formula	symmetry	case	functional	result
Cu2Li3Si3B3S13	#107	-	ML-r²SCANh	ε_inf 4.64
InMgPt6Ti6	#166	(01-18) surface	ML-r²SCAN	specific surface energy 1.65 J m⁻²
Al2BiTe4	#126	(100) surface, from the bulk band edges	ML-HSE	ionization energy 6.04 eV
RbLaO2(10-14) (R-3m)/HfO2(010) (Pbca) heterojunction	-	-	ML-r²SCAN+rVV10 with HSE06 band edges	E_v(RbLaO2) - E_v(HfO2) 0.59 eV
ordered YGa0.5Al2.5	#123	-	ML-r²SCAN	resistivity ρ at 300 K 10.7 μΩ-cm
Gd/4H-SiC(0001) stack	-	-	ML-r²SCAN	interface energy 0.61 J m⁻²
Rb3ScTa2O8	P-3m1	-	ML-r²SCAN	r2SCAN electronic dielectric constant 3.15
InZnIrRh	#216	-	ML-HSE	estimated band gap 0.00 eV